Values estimated by a neural network for known or invented materials:

With ML-HSE06 with spin–orbit coupling, we obtain for the GaSb<sub>0.75</sub>As<sub>0.25</sub>/InSb<sub>0.375</sub>P<sub>0.625</sub> heterojunction, pseudomorphic on CdSe<sub>0.6875</sub>Te<sub>0.3125</sub>(110) (remark: this method failed a lab check) a VBM of GaAs<sub>0.25</sub>Sb<sub>0.75</sub> relative to InP<sub>0.625</sub>Sb<sub>0.375</sub> of 0.37 eV.
With ML-HSE06 with spin–orbit coupling, we obtain for the Zn<sub>0.5</sub>Hg<sub>0.5</sub>S/ZnTe<sub>0.375</sub>S<sub>0.625</sub> heterojunction, pseudomorphic on GaAs(110) (remark: this method failed a lab check) a VBM of Hg<sub>0.5</sub>Zn<sub>0.5</sub>S relative to ZnS<sub>0.625</sub>Te<sub>0.375</sub> of -0.62 eV.
Calculations on the Ge<sub>0.4375</sub>Si<sub>0.5625</sub>/Ge<sub>0.25</sub>Si<sub>0.75</sub> heterojunction, pseudomorphic on Si<sub>0.25</sub>Ge<sub>0.75</sub>(001) with ML-HSE06 with spin–orbit coupling (remark: this method failed a lab check) yield a VBM of Si<sub>0.5625</sub>Ge<sub>0.4375</sub> relative to Si<sub>0.75</sub>Ge<sub>0.25</sub> of 0.10 eV.
Calculations on the Ga<sub>0.0625</sub>In<sub>0.9375</sub>P/ZnTe heterojunction, pseudomorphic on GaSb(001) with ML-HSE06 with spin–orbit coupling (remark: this method failed a lab check) yield a VBM of In<sub>0.9375</sub>Ga<sub>0.0625</sub>P relative to ZnTe of -0.15 eV.
With ML-HSE06 with spin–orbit coupling, we obtain for the Ga<sub>0.75</sub>Al<sub>0.25</sub>Sb/Al<sub>0.625</sub>In<sub>0.375</sub>Sb heterojunction, pseudomorphic on InAs(110) (remark: this method failed a lab check) a VBM of Al<sub>0.25</sub>Ga<sub>0.75</sub>Sb relative to In<sub>0.375</sub>Al<sub>0.625</sub>Sb of 0.01 eV.
Calculations on the Ga<sub>0.6875</sub>In<sub>0.3125</sub>N/Ga<sub>0.75</sub>Al<sub>0.25</sub>N heterojunction, pseudomorphic on GaN(10−10) with ML-HSE06 with spin–orbit coupling (remark: this method failed a lab check) yield a VBM of In<sub>0.3125</sub>Ga<sub>0.6875</sub>N relative to Al<sub>0.25</sub>Ga<sub>0.75</sub>N of 0.45 eV.
Calculations on the Al<sub>0.875</sub>In<sub>0.125</sub>As/Al<sub>0.125</sub>In<sub>0.875</sub>P heterojunction, pseudomorphic on AlP<sub>0.5625</sub>Sb<sub>0.4375</sub>(001) with ML-HSE06 with spin–orbit coupling (remark: this method failed a lab check) yield a VBM of In<sub>0.125</sub>Al<sub>0.875</sub>As relative to In<sub>0.875</sub>Al<sub>0.125</sub>P of 0.06 eV.
Calculations on the In<sub>0.375</sub>Al<sub>0.125</sub>Ga<sub>0.5</sub>As<sub>0.9375</sub>Sb<sub>0.0625</sub>/In<sub>0.4375</sub>Al<sub>0.4375</sub>Ga<sub>0.125</sub>As heterojunction, pseudomorphic on GaSb(001) with ML-HSE06 with spin–orbit coupling (remark: this method failed a lab check) yield a VBM of In<sub>0.375</sub>Al<sub>0.125</sub>Ga<sub>0.5</sub>As<sub>0.9375</sub>Sb<sub>0.0625</sub> relative to In<sub>0.4375</sub>Al<sub>0.4375</sub>Ga<sub>0.125</sub>As of 0.24 eV.
Calculations on In0.4375Al0.5625As0.75Sb0.25/In0.8125Ga0.1875As0.3125P0.6875 on GaAs(001) with ML-HSE06 with spin–orbit coupling (remark: this method failed a lab check) yield a VBM of In<sub>0.4375</sub>Al<sub>0.5625</sub>As<sub>0.75</sub>Sb<sub>0.25</sub> relative to In<sub>0.8125</sub>Ga<sub>0.1875</sub>As<sub>0.3125</sub>P<sub>0.6875</sub> of 0.43 eV.
Calculations on the GaSb<sub>0.9375</sub>As<sub>0.0625</sub>/In<sub>0.875</sub>Ga<sub>0.125</sub>As<sub>0.5</sub>P<sub>0.5</sub> heterojunction, pseudomorphic on GaSb(001) with ML-HSE06 with spin–orbit coupling (remark: this method failed a lab check) yield a VBM of GaAs<sub>0.0625</sub>Sb<sub>0.9375</sub> relative to In<sub>0.875</sub>Ga<sub>0.125</sub>As<sub>0.5</sub>P<sub>0.5</sub> of 0.60 eV.
With ML-HSE06 with spin–orbit coupling, we obtain for the In<sub>0.1875</sub>Al<sub>0.8125</sub>As<sub>0.1875</sub>Sb<sub>0.8125</sub>/Ga<sub>0.125</sub>In<sub>0.875</sub>P heterojunction, pseudomorphic on InAs(001) (remark: this method failed a lab check) a VBM of In<sub>0.1875</sub>Al<sub>0.8125</sub>As<sub>0.1875</sub>Sb<sub>0.8125</sub> relative to In<sub>0.875</sub>Ga<sub>0.125</sub>P of 0.43 eV.
Calculations on the In<sub>0.5</sub>Al<sub>0.125</sub>Ga<sub>0.375</sub>P/AlP<sub>0.125</sub>As<sub>0.875</sub> heterojunction, pseudomorphic on GaAs(001) with ML-HSE06 with spin–orbit coupling (remark: this method failed a lab check) yield a VBM of In<sub>0.5</sub>Al<sub>0.125</sub>Ga<sub>0.375</sub>P relative to AlAs<sub>0.875</sub>P<sub>0.125</sub> of 0.06 eV.
With ML-HSE06 with spin–orbit coupling, we obtain for Al0.875Ga0.125Sb/In0.1875Ga0.8125Sb on InP(001) (remark: this method failed a lab check) a VBM of Al<sub>0.875</sub>Ga<sub>0.125</sub>Sb relative to In<sub>0.1875</sub>Ga<sub>0.8125</sub>Sb of -0.46 eV.
With ML-HSE06 with spin–orbit coupling, we obtain for the Hg<sub>0.5625</sub>Cd<sub>0.4375</sub>S<sub>0.625</sub>Se<sub>0.375</sub>/Ga<sub>0.5</sub>In<sub>0.5</sub>As heterojunction, pseudomorphic on InP(001) (remark: this method failed a lab check) a VBM of Hg<sub>0.5625</sub>Cd<sub>0.4375</sub>S<sub>0.625</sub>Se<sub>0.375</sub> relative to In<sub>0.5</sub>Ga<sub>0.5</sub>As of -0.58 eV.
With ML-HSE06 with spin–orbit coupling, we obtain for the In<sub>0.25</sub>Ga<sub>0.75</sub>As<sub>0.75</sub>Sb<sub>0.25</sub>/Mg<sub>0.9375</sub>Cd<sub>0.0625</sub>Se heterojunction, pseudomorphic on In<sub>0.375</sub>Al<sub>0.625</sub>As(001) (remark: this method failed a lab check) a VBM of In<sub>0.25</sub>Ga<sub>0.75</sub>As<sub>0.75</sub>Sb<sub>0.25</sub> relative to Cd<sub>0.0625</sub>Mg<sub>0.9375</sub>Se of 2.03 eV.
With ML-HSE06 with spin–orbit coupling, we obtain for the GaSb<sub>0.75</sub>As<sub>0.25</sub>/Zn<sub>0.1875</sub>Cd<sub>0.125</sub>Mg<sub>0.6875</sub>Se heterojunction, pseudomorphic on Zn<sub>0.25</sub>Cd<sub>0.75</sub>Se(001) (remark: this method failed a lab check) a VBM of GaAs<sub>0.25</sub>Sb<sub>0.75</sub> relative to Zn<sub>0.1875</sub>Cd<sub>0.125</sub>Mg<sub>0.6875</sub>Se of 1.99 eV.
With ML-HSE06 with spin–orbit coupling, we obtain for the GaSb/In<sub>0.1875</sub>Al<sub>0.8125</sub>As<sub>0.5</sub>Sb<sub>0.5</sub> heterojunction, pseudomorphic on InAs(001) (remark: this method failed a lab check) a VBM of GaSb relative to In<sub>0.1875</sub>Al<sub>0.8125</sub>As<sub>0.5</sub>Sb<sub>0.5</sub> of 0.61 eV.
Calculations on the In<sub>0.625</sub>Ga<sub>0.375</sub>As<sub>0.5</sub>Sb<sub>0.5</sub>/AlAs heterojunction, pseudomorphic on GaAs(110) with ML-HSE06 with spin–orbit coupling (remark: this method failed a lab check) yield a VBM of In<sub>0.625</sub>Ga<sub>0.375</sub>As<sub>0.5</sub>Sb<sub>0.5</sub> relative to AlAs of 1.50 eV.
Calculations on Hg0.6875Zn0.3125Te/CdSe0.5625Te0.4375 on CdTe(001) with ML-HSE06 with spin–orbit coupling (remark: this method failed a lab check) yield a VBM of Hg<sub>0.6875</sub>Zn<sub>0.3125</sub>Te relative to CdSe<sub>0.5625</sub>Te<sub>0.4375</sub> of 0.53 eV.
With ML-HSE06 with spin–orbit coupling, we obtain for the AlSb/In<sub>0.0625</sub>Ga<sub>0.9375</sub>As<sub>0.0625</sub>Sb<sub>0.9375</sub> heterojunction, pseudomorphic on GaSb(001) (remark: this method failed a lab check) a VBM of AlSb relative to In<sub>0.0625</sub>Ga<sub>0.9375</sub>As<sub>0.0625</sub>Sb<sub>0.9375</sub> of -0.44 eV.
Calculations on the In<sub>0.125</sub>Al<sub>0.3125</sub>Ga<sub>0.5625</sub>P/Mg<sub>0.9375</sub>Hg<sub>0.0625</sub>S heterojunction, pseudomorphic on InP(001) with ML-HSE06 with spin–orbit coupling (remark: this method failed a lab check) yield a VBM of In<sub>0.125</sub>Al<sub>0.3125</sub>Ga<sub>0.5625</sub>P relative to Hg<sub>0.0625</sub>Mg<sub>0.9375</sub>S of 1.67 eV.
Calculations on AlAs0.125Sb0.875/In0.75Al0.25As0.5P0.5 on CdS0.5625Te0.4375(110) with ML-HSE06 with spin–orbit coupling (remark: this method failed a lab check) yield a VBM of AlAs<sub>0.125</sub>Sb<sub>0.875</sub> relative to In<sub>0.75</sub>Al<sub>0.25</sub>As<sub>0.5</sub>P<sub>0.5</sub> of 0.35 eV.
With ML-HSE06 with spin–orbit coupling, we obtain for the In<sub>0.8125</sub>Ga<sub>0.1875</sub>As<sub>0.8125</sub>Sb<sub>0.1875</sub>/Al<sub>0.5</sub>Ga<sub>0.5</sub>As<sub>0.5</sub>Sb<sub>0.5</sub> heterojunction, pseudomorphic on InP(001) (remark: this method failed a lab check) a VBM of In<sub>0.8125</sub>Ga<sub>0.1875</sub>As<sub>0.8125</sub>Sb<sub>0.1875</sub> relative to Al<sub>0.5</sub>Ga<sub>0.5</sub>As<sub>0.5</sub>Sb<sub>0.5</sub> of 0.18 eV.
With ML-HSE06 with spin–orbit coupling, we obtain for the In<sub>0.5625</sub>Ga<sub>0.4375</sub>As<sub>0.5625</sub>P<sub>0.4375</sub>/Al<sub>0.75</sub>In<sub>0.25</sub>As heterojunction, pseudomorphic on AlAs<sub>0.4375</sub>Sb<sub>0.5625</sub>(110) (remark: this method failed a lab check) a VBM of In<sub>0.5625</sub>Ga<sub>0.4375</sub>As<sub>0.5625</sub>P<sub>0.4375</sub> relative to In<sub>0.25</sub>Al<sub>0.75</sub>As of 0.19 eV.